Estimates, from a fitted model

# ML-estimated Debye temperature [K]; ML-estimated volume per atom [Å³ per atom]; ML-estimated energy of formation [eV/at.]; ML-estimated thermal conductivity [W/m·K]
TiOSb 373 16.4 -1.8 5.7
Al19Pr2Ca6 417 21 -0.37 26
Nb2V3.67Sn0.33 344 15.6 -0.10 7.9
BiCd 119 30 0.01 10
CaNa2SiSe4 230 25 -1.3 1.1
Ni9Mg2Tb 382 13.4 -0.24 22
GaAs2 [Cmc21, No. 36] 289 23 -0.28 4.9
CuRh2Se3.64Te0.36 194 19.3 -0.44 1.7
ZrB2Ir2 290 12.3 -0.74 13
Nb0.4Mo0.6B2 779 8.7 -0.53 61
Re3Ce2Ge5 268 18.5 -0.50 2.7
GdTl0.9Li2.1 206 22 -0.31 14
Sc0.71Ta0.29Co2 375 13.5 -0.34 16
SnIn2P 209 28 -0.15 23
Cd3Al2Si6O18 549 12.0 -2.8 3.4
Cd3Ge2Te6 154 31 -0.31 0.9
CsGeP3Br12 124 34 -0.68 0.59
Ru2AgGaSe6 252 20 -0.48 1.4
AuAlTb 254 21 -0.8 13
La0.98Ce0.02Cu0.4Te2 212 30 -1.4 0.9
Pd3K2S4 183 23 -0.78 2.2
Li2Cu2YSe2S4 269 19.1 -1.1 2.8
CuSe0.3S0.7O4 384 11.7 -1.2 2.5
Co12Ba2P7 428 13.4 -0.67 3.1